Compound, Symmetry, Case, Method, Surface energy [J/m²]
Mo-Cr compound MoCr₇, "I4̄3m, cubic", (211) surface plane, ML-r2SCAN meta-GGA, 2.82